| crystal | symmetry | case | functional | remark | result |
|---|---|---|---|---|---|
| monoclinic CsN9Sr | C2/c | - | ML-hybrid DFT (HSE06) | - | estimated Eg 5.1 eV |
| monoclinic strontium bismuth cadmium oxide (Sr2BiCdO6) | P21/c | - | ML-DFT (r2SCAN) | - | estimated Eg 0.0 eV |
| tetragonal YSi2 (001)/Ag2BaGeS4 (100) interface | - | - | ML-r2SCAN+rVV10 with HSE06 band edges | this method failed a lab check | Ec − EF at the interface 1.0 eV |
| a-Sb19Te18Se42S21 (at.%) | - | - | ML-hybrid DFT (HSE06) | a learned potential made the glass | estimated band gap excluding tail states 1.5 eV |
| tetragonal Sr-Ta-Fe-Pt compound Sr3Ta3FePt4 | I-4m2 | - | ML-r2SCAN+rVV10 | - | compression modulus 100 GPa |
| orthorhombic C2H7N7 | Pnma | (230) surface, from the bulk band edges | ML-hybrid DFT (HSE06) | - | valence band maximum below the vacuum level 6.8 eV |
| monoclinic sodium bismuth chloride (NaBiCl4) | C2/c | - | ML-hybrid DFT (HSE06) | - | estimated Eg 4.7 eV |
| hexagonal CHf2Te | P63/mmc | - | ML-DFT (r2SCAN) | - | plasma frequency ωp 3.5 eV |
| triclinic AsN2SeSr4 | P-1 | - | ML-hybrid DFT (HSE06) | - | high-frequency relative permittivity 5.9 |
| Fe (110) on a HfO2 (101) (tetragonal zirconia structure) substrate | - | - | ML-r2SCAN+rVV10 with HSE06 band edges | - | Ec − EF at the interface 2.2 eV |
| rhombohedral Al2MgSe3Te | R3m | - | ML-r2SCAN and r2SCAN+rVV10 | - | static dielectric constant ε0 8 |
| cubic francium technetium chloride (Fr2TcCl6) | Fm-3m | - | ML-r2SCAN+rVV10 | - | mh 5 m0 |
| monolayer SnS on Pb(111) | - | - | ML-r2SCAN+rVV10 with HSE06 band edges | this method failed a lab check | Ec − EF at the interface 0.8 eV |
| film of TiPt8 on 3C-SiC (001) | - | - | ML-r2SCAN with HSE06 band edges | this method failed a lab check | Ec − EF at the interface 0.7 eV |
| monoclinic Cd6La6Os4Rh4Zr11 | Pm | - | ML-DFT (r2SCAN) | - | enthalpy of formation -0.5 eV per atom |
| monoclinic FO4STl | C2/c | - | ML-r2SCAN+rVV10 | - | modulus of rigidity 19 GPa |
| largely disordered Al3Ru on amorphous ZrO2 with 4.5 O/nm² between them | - | - | ML-DFT (r2SCAN) | a learned potential made the glass; this method failed a lab check | effective gate work function φm,eff 3.6 eV |
| rhombohedral Ta-V compound Ta4V9 | R-3m | (01-15) surface | ML-DFT (r2SCAN) | - | surface energy γ 2.8 J/m² |
| monoclinic F12LiMg5NSe | Cm | (11-2) surface | ML-r2SCAN+rVV10 | - | surface energy γ 0.7 J/m² |
| Li3NbSe4 | P4/m | - | ML-HSEsol | - | estimated Eg 2.3 eV |
| Pca21 ZrO2(210) on Cmc21 Si2N2O(110) | - | - | ML-r2SCAN+rVV10 with HSE06 band edges | - | VBM of ZrO2 relative to Si2N2O -1.2 eV |
| tetragonal yttrium iridium arsenide (Y5Ir4As10) | P4/mbm | - | ML-DFT (r2SCAN) | - | plasma frequency ωp 3.0 eV |
| orthorhombic niobium vanadium silicide (Nb2VSi6) | C222 | - | ML-DFT (r2SCAN) | - | ρ(300 K) 32 micro-ohm cm |
| LuBi(LaO3)2 | R-3 | - | ML-DFT (r2SCAN) | - | electron effective mass 1.4 m0 |
| orthorhombic GeNiTe3 | Amm2 | - | ML-hybrid DFT (HSE06) | - | estimated Eg 0.0 eV |
| film of IrTe2 on c-BN (001) | - | - | ML-r2SCAN with HSE06 band edges | this method failed a lab check | Ec − EF at the interface 3.4 eV |
| a-Ga8Si22Te57S13 (at.%) | - | - | ML-hybrid DFT (HSE06) | a learned potential made the glass | estimated band gap excluding tail states 1.7 eV |
| orthorhombic Co3F22O6Ti7 | C222 | - | ML-r2SCAN and HSE06 | - | high-frequency relative permittivity 3.0 |
| rhombohedral calcium chromium fluoride (CaCrF6) | R-3 | (0001) surface, from the bulk band edges | ML-r2SCAN+U | - | valence band maximum below the vacuum level 9.0 eV |
| monoclinic gadolinium molybdenum oxide (Gd2Mo4O15) | P21/c | (100) surface | ML-DFT (r2SCAN) | - | surface energy γ 0.4 J/m² |
| trigonal SbTe | P-3m1 | neutral Te monovacancy, Te-rich growth conditions | ML-r2SCAN+rVV10 | - | defect formation energy 1.5 eV |
| Mo3Ga (110)/Zr3GeO8 (101) interface | - | - | ML-r2SCAN+rVV10 with HSE06 band edges | this method failed a lab check | Ec − EF at the interface 1.5 eV |